Learned estimates of DFT results for possibly hypothetical materials (not simulated directly)

* TaAu₂Cu₃ (space group Pmc2₁), neutral Cu vacancy: ML-DFT-r2SCAN change in net magnetic moment per vacancy 0.005 μB
* Ni₃Dy₂Ge₄ (space group P2₁/c), neutral Ni vacancy: ML-DFT-r2SCAN (remark: 4f moments left out) change in net magnetic moment per vacancy 0.000 μB
* Ga₂In₂Mg₅ (space group Cmce), neutral Mg vacancy: ML-DFT-r2SCAN change in net magnetic moment per vacancy 0.002 μB
* Pd2Sn5Cu5 (space group Pmmm), neutral Cu vacancy: ML-DFT-r2SCAN change in net magnetic moment per vacancy 0.001 μB
* SrCaBN2I (space group R3m), neutral N vacancy: ML-DFT-r2SCAN change in net magnetic moment per vacancy 1.016 μB
* MoCs₂Se₄ (space group Pnma), neutral Se vacancy: ML-DFT-r2SCAN change in net magnetic moment per vacancy 0.000 μB
* Ir₅ThAs₂ (space group Immm), neutral Th vacancy: ML-DFT-r2SCAN change in net magnetic moment per vacancy -0.003 μB
* Zr₃ZnN₂ (space group P6₃/mmc), neutral N vacancy: ML-DFT-r2SCAN change in net magnetic moment per vacancy -0.001 μB